Machine-learning estimates, not calculations

We ran ML-predicted r²SCAN+rVV10 on CoAl(110) in contact with LaScO3(010) (remark: this method failed a lab check: a work of adhesion's change between two substrates) and found that its W_sep is 1.38 J/m2.